Surrogate-model predictions

compound  theory  remark  result
hexagonal NbN (101̄1)/hexagonal Mg (0001) interface  surrogate r2SCAN+rVV10  -  work of separation (WoS) 2.33 J/m²
Pm-3m NdCd(111) on Im-3m Na(110)  surrogate r2SCAN+rVV10  -  work of separation (WoS) 0.88 J/m²
AlB2-type ThNi₂ (0001)/InSe (0001) [P6̄m2] interface  surrogate r2SCAN+rVV10  this method failed a lab check: work of separation  work of separation (WoS) 2.09 J/m²
cubic C (110)/cubic YNiBi (100) interface  surrogate r2SCAN+rVV10  -  work of separation (WoS) 2.73 J/m²
A15 Nb₃Au (111)/fcc Co (100) interface  surrogate r2SCAN+rVV10  -  work of separation (WoS) 4.08 J/m²
tetragonal Ca₂ZnN₂ (001)/cubic InP (110) interface  surrogate r2SCAN+rVV10  -  work of separation (WoS) 0.71 J/m²
CsCl-type NdHg (100)/hexagonal TaS₂ (0001) interface  surrogate r2SCAN+rVV10  -  work of separation (WoS) 2.51 J/m²
β′-TaRu (111)/orthorhombic NbB (001) interface  surrogate r2SCAN+rVV10  -  work of separation (WoS) 4.47 J/m²
cubic RuSi (100)/rock-salt LuN (100) interface  surrogate r2SCAN+rVV10  -  work of separation (WoS) 2.58 J/m²
fcc Ag (100)/tetragonal AgAlSe₂ (103) interface  surrogate r2SCAN+rVV10  this method failed a lab check: work of separation  work of separation (WoS) 1.02 J/m²
cubic Fe₃O₄ (111)/orthorhombic CaTi₂O₄ (010) interface  surrogate r2SCAN+rVV10  -  work of separation (WoS) 2 J/m²
hexagonal LaGa₂ (0001)/orthorhombic Ni₃B (010) interface  surrogate r2SCAN+rVV10  -  work of separation (WoS) 3.82 J/m²
Ca (001)/Ti₂N (111)  surrogate r2SCAN+rVV10  this method has passed no lab check, and failed one on pairs that react  interfacial cleavage energy 1.58 J/m²
orthorhombic MoP₂ (111)/hexagonal MoSe₂ (0001) interface  surrogate r2SCAN+rVV10  this method failed a lab check: work of separation  work of separation (WoS) 0.45 J/m²
β-Mo₂N (001)/tetragonal BaZrN₂ (001) interface  surrogate r2SCAN+rVV10  this method failed a lab check: work of separation  work of separation (WoS) 0.92 J/m²
hexagonal Zr₅Al₃C (101̄1)/rhombohedral KSmS₂ (101̄4) interface  surrogate r2SCAN+rVV10  this method failed a lab check: work of separation  work of separation (WoS) 1.4 J/m²
P63/mmc Nd(0001) on I4/mcm Hf2Ge(112)  surrogate r2SCAN+rVV10  -  work of separation (WoS) 2.64 J/m²
cubic ScAl₃ (111)/hexagonal NbN (101̄2) interface  surrogate r2SCAN+rVV10  -  work of separation (WoS) 3.3 J/m²
hexagonal Cd (0001)/trigonal Ag₂BaS₂ (0001) interface  surrogate r2SCAN+rVV10  this method failed a lab check: work of separation  work of separation (WoS) 0.93 J/m²
tetragonal Ta₂Se (001)/orthorhombic Pt₂Ge₃ (201) interface  surrogate r2SCAN+rVV10  -  work of separation (WoS) 0.71 J/m²
L12 CuAu₃ (110)/hexagonal LiPd (101̄0) interface  surrogate r2SCAN+rVV10  -  work of separation (WoS) 3.01 J/m²
La (111)/WB (110)  surrogate r2SCAN+rVV10  this method has passed no lab check, and failed one on pairs that react  interfacial cleavage energy 3.12 J/m²
hexagonal Hf₅Ge₃ (0001)/trigonal Ta₂C (0001) interface  surrogate r2SCAN+rVV10  -  work of separation (WoS) 4.35 J/m²
Li(110) on TiO2(110) (brookite structure)  surrogate r2SCAN+rVV10  this method failed a lab check: a work of adhesion's change between two substrates  interfacial cleavage energy 2.56 J/m²